Predictions of a model fitted to DFT for possibly hypothetical materials.

We ran ML-r2SCAN on Bi8S7Sn2Te7 (#164) and found that its effective mass of holes is 0.4 m₀.

We ran ML-r2SCAN+rVV10 on C10H9CdNO8 (#2) and found that its effective mass of holes is 9 m₀.

We ran ML-r2SCAN+U on calcium iron indium oxide (Ca3FeInO6) (#167) and found that its effective mass of holes is 5 m₀.

We ran ML-r2SCAN on silver chromium sulfide (AgCr3S5) (#12) and found that its effective mass of holes is 1.8 m₀.

When C32H16I2N8Sn (#2) is calculated with ML-r2SCAN+rVV10, the effective mass of holes is 3.1 m₀.

When cadmium cobalt oxide (CdCo2O4) (#64) is calculated with an ML model of a calculation of effective masses (r2SCAN on HSE06's structure, without spin-orbit coupling), the average hole effective mass is 4 m₀.

We ran ML-r2SCAN+rVV10 on Na2Si2B2H6O11 (P21) and found that its effective mass of holes is 16 m₀.

When cesium lead tin antimonide (Cs2PbSnSb2) (#156) is calculated with ML-r2SCAN+rVV10, the effective mass of holes is 0.3 m₀.